Machine-learning estimates, not calculations

Formula; Method; Remark; Result
Fm-3m Cu(100) on Pnma CaH2(001); surrogate r2SCAN+rVV10; this method failed a lab check: work of separation; interface separation energy 1.28 J/m2
Li(110) [Im-3m]/Li2O(111) [Fm-3m]; surrogate r2SCAN+rVV10; this method failed a lab check: work of separation; interface separation energy 0.38 J/m2
Cmmm Ta5B6(010) on P4/mmm TiAl(110); surrogate r2SCAN+rVV10; -; interface separation energy 4.5 J/m2
Rh(100) [Fm-3m]/Zn2SnO4(001) [Imma] [spinel (100)]; surrogate r2SCAN+rVV10; this method failed a lab check: work of separation; interface separation energy 2.2 J/m2
Fd-3m LuRh2(111) on Pm-3m ThTe(111); surrogate r2SCAN+rVV10; -; interface separation energy 4.26 J/m2
Ni2In3(0001) [P-3m1]/Si3N4(10-10) [P6_3/m]; surrogate r2SCAN+rVV10; this method failed a lab check: work of separation; interface separation energy 2.01 J/m2
YB2(10-11) [P6/mmm]/InNbO4(110) [P2/c]; surrogate r2SCAN+rVV10; this method failed a lab check: work of separation; interface separation energy 2.22 J/m2
P42/mnm MoO2(100) on P63/mmc Ti2InN(0001); surrogate r2SCAN+rVV10; -; interface separation energy 4.27 J/m2
TiSi2(021) [Cmcm]/KErS2(10-14) [R-3m]; surrogate r2SCAN+rVV10; this method failed a lab check: work of separation; interface separation energy 0.64 J/m2
DyH2(110) [Fm-3m]/CuGaTe2(110) [I-42d]; surrogate r2SCAN+rVV10; this method failed a lab check: work of separation; interface separation energy 1.09 J/m2
Sr(001) on TiAl-ended Ti3AlN(001) (antiperovskite structure); surrogate r2SCAN+rVV10; this method has passed no lab check, and failed one on pairs that react; work of interfacial separation per unit area 1.2 J/m2
ScGe2(021) [Cmcm]/TbMg(100) [Pm-3m]; surrogate r2SCAN+rVV10; -; interface separation energy 2.71 J/m2